cubic ScF3(110)/cubic AlAs(110) junction | ML-r²SCAN+rVV10 (remark: this method failed a lab check) | work of separation: 1.28 J/m²
amorphous Ge0.41Sb0.11Se0.48 | ML-r²SCAN+rVV10 (remark: a learned potential made the glass) | density: 4.91 g/cm³